MnRh5Se8 [#216] by ML-r²SCAN → estimated bandgap energy 0.00 eV
Sr14Fe18Co3Ge15 [#5] by ML-r²SCAN → estimated bandgap energy 0.00 eV
LaZnSbO [#129] by ML-r²SCANh → estimated bandgap energy 0.65 eV
Mg11Ni3GeC12 [#2] by ML-r²SCAN → estimated bandgap energy 0.00 eV
CsRbB2Br8 [#147] by ML-r²SCAN+rVV10 → estimated bandgap energy 5.35 eV
Na6Zn2O2(O2)3 [#160] by ML-r²SCAN → estimated bandgap energy 0.52 eV
Sr8(OH)14Te·H2O [#1] by ML-r²SCAN+rVV10 → estimated bandgap energy 3.16 eV
LaTc4P2 [#136] by ML-r²SCAN → estimated bandgap energy 0.00 eV
Ba4Zr3TeO12 [#229] by ML-r²SCAN → estimated bandgap energy 2.19 eV
Ti6Al2Ni9Ru7 [#7] by ML-r²SCAN → estimated bandgap energy 0.00 eV
Pd4PtSe4 [#139] by ML-r²SCAN → estimated bandgap energy 0.00 eV
Ba2RhGaSi [#44] by ML-r²SCAN → estimated bandgap energy 0.00 eV
Mg3Ga6As8 [#156] by ML-r²SCAN → estimated bandgap energy 0.35 eV
Be2Ni3Sn10O25 [#14] by ML-r²SCAN+U → estimated bandgap energy 1.97 eV
Li4CoFeS4 [P-1] by ML-r²SCAN → estimated bandgap energy 0.72 eV
KRb2Tl6Cr3F18 [#2] by ML-r²SCAN → estimated bandgap energy 2.35 eV
HfPoS4 [P2/m] by ML-r²SCAN+rVV10 → estimated bandgap energy 1.41 eV
Yb6Cu16Al7 [#225] by ML-revTPSS → estimated bandgap energy 0.00 eV
BaNbTeO6 [#163] by ML-r²SCAN → estimated bandgap energy 0.00 eV
MgBi2O4 [Pbam] by ML-r²SCAN+rVV10 → estimated bandgap energy 2.32 eV
Hf6TaO3 [P63/mmc] by ML-r²SCAN → estimated bandgap energy 0.00 eV
Sr2Co2HfN3 [#10] by ML-r²SCAN → estimated bandgap energy 0.00 eV
MnNiAs2 [#31] by ML-r²SCAN → estimated bandgap energy 0.00 eV
Er4HfGa15 [#166] by ML-r²SCAN (remark: 4f levels left out) → estimated bandgap energy 0.00 eV